Rough figures, taken from calculations and perturbed at random

* monoclinic hafnium oxide (P21/c, #14), yttrium replacing hafnium adjacent to carbon replacing oxygen (YHf–CO): approximate HSE06 hybrid DFT (0/2-) thermodynamic transition level above the valence band edge 3.32 eV